Estimated by a model fitted to DFT

Formula; Space group; Case; Theory; Remark; Result
Si2N2O; Cmc21; N on O's site next to Sr on Si's site; ML-estimated DFT-HSE06; -; E_bind (> 0 is attractive) for (N_O–Sr_Si) (q = -3) from N_O (q = -1) + Sr_Si (q = -2) -1.69 eV
alpha-quartz SiO₂; P3₂21; Oᵢ–Be_Si; ML-predicted DFT-HSE06; shallow levels aren't counted; ε(1-/2-) − Ev 4.53 eV